## hexagonal Ta9Rh2S6 [P-62m, hexagonal]
ML-r2SCAN results
daylight through a 10 nm film: 25 %

## monoclinic Ba2SiTe2Se2 [P21/m, monoclinic]
ML-HSE06 results
reflectance below the gap: 0.17

## orthorhombic Ag5VAl2Se3S5 [Cmce, orthorhombic], Ag monovacancy (v_{Ag}), defect formation energy minimized over growth conditions
ML-r2SCAN+rVV10 with HSE06 band edges results
remark: further charges may be stable
formation energy with Fermi level at valence band top (charge 0): 0.8 eV

## tetragonal Ga2IrSn [P4/mmm, tetragonal]
ML-r2SCAN results
absorption of a small sphere in water (700 to 1350 nm): 4.3 μm²/μm³

## tetragonal Cu2RhSc [I4/mmm, tetragonal]
ML-r2SCAN results
elastic constant (C11): 197 GPa

## cubic rubidium hexaiodotellurate(IV) [Fm-3m, cubic]
ML-r2SCAN+rVV10 shifted to the HSE06 gap results
direct absorption at 589 nm: 1 per μm

## tetragonal Rh4FeMg5 [P4/mmm, tetragonal]
ML-r2SCAN results
resistivity times mean free path along worst axis: 24 ×10⁻¹⁶ Ω m²

## monoclinic Y3LaSi2O10 [C2/m, monoclinic], neutral La monovacancy (V_{La}), La-rich chemical potentials
ML-r2SCAN results
change of net moment: 1.2 μB

## orthorhombic W4CrTl [Pbam, orthorhombic]
ML-r2SCAN results
Poisson ratio: 0.30

## AuMo(CrO4)F2 [P21/c]
ML-r2SCAN+rVV10 results
lead of parallel spins over the best other order: -7 meV per magnetic atom

## orthorhombic GaSmBaO4 [P212121, orthorhombic]
ML-r2SCAN results
largest harvesting figure: 0.2 GPa

## rhombohedral Co6CuCa2 [R-3m, rhombohedral]
ML-r2SCAN results
reflectance (633 nm): 61 %

## orthorhombic C10H5IS3 [Pcca, orthorhombic]
ML-r2SCAN+rVV10 shifted to the HSE06 gap results
refractive index at long wavelengths: 2.1

## trigonal Ga2TiS4 [P-31c, trigonal]
ML-r2SCAN results
mean sound speed: 2.7 km/s

## monoclinic VCeOSe2 [C2/m, monoclinic]
ML-r2SCAN results
states at Fermi level: 0.8 per eV per atom

## rhombohedral NiMn3Cr2 [R-3m, rhombohedral]
ML-r2SCAN results
states at Fermi level with spin-orbit coupling: 0.58 per eV per atom